crystal & method & interface energy [J/m²] \\
\hline
RuO2/Si(001), with Al segregation & ML-r2SCAN meta-GGA & -4.17 \\
RhTe2/InGaAs2(001) & ML-r2SCAN meta-GGA & 0.67 \\
HfRh/ZnSe(001) & ML-r2SCAN meta-GGA & 0.28 \\
ScNi2Ga on AlGaSb2(001) & ML-r2SCAN meta-GGA & 0.29 \\
TaRh3 on InAlAs2(001) & ML-r2SCAN meta-GGA & 0.74 \\
VCoSi/AlGaN2(0001) & ML-r2SCAN meta-GGA & 2.30 \\
Ni3Sn4/3C-SiC(001) & ML-r2SCAN meta-GGA & 1.71 \\
TiP/c-BN(001) & ML-r2SCAN meta-GGA & 3.53 \\
Nb3Te4 on Ga2AsP(110) & ML-r2SCAN meta-GGA & 0.81 \\
Pt3Zn/Si(110) & ML-r2SCAN meta-GGA & -1.89 \\
CaPb3/Si(111), with S segregation & ML-r2SCAN meta-GGA & -0.02 \\
CoSn2/c-BN(110) & ML-r2SCAN meta-GGA & 3.41 \\
VPt2/InAs(110) & ML-r2SCAN meta-GGA & 0.88 \\
Ta5Si3 on InGaP2(110) & ML-r2SCAN meta-GGA & 1.19 \\
NiSb2/CdTe(001) & ML-r2SCAN meta-GGA & 0.76 \\
Cr3Si/Ge(111) & ML-r2SCAN meta-GGA & 1.87 \\